P63/mmc AuSn(10-10) on P63mc AlN(10-10) / ML-r2SCAN+rVV10 with HSE06 band edges (remark: this method failed a lab check) / Schottky barrier height for electrons 2.84 eV
NdSe(100)/Ba$_{3}$As$_{2}$O$_{8}$(01$\bar{1}$2) interface / ML-r2SCAN+rVV10 with HSE06 band edges (remark: this method failed a lab check; 4f levels left out) / Schottky barrier height for electrons 0.79 eV